Neural-network predictions for known or invented materials

[ML-r2SCAN+rVV10 with HSE06 band edges] LiCl(100)/PdS2(001) interface: valence band step from the substrate to the film = -2.68 eV